Calculated results with some random noise added

Crystal	System	Method	Energy of the +1/0 transition below the conduction band bottom [eV]
corundum (Al2O3)	nearest-neighbor pair of an O interstitial and La at an Al site	approximate HSE06	6.84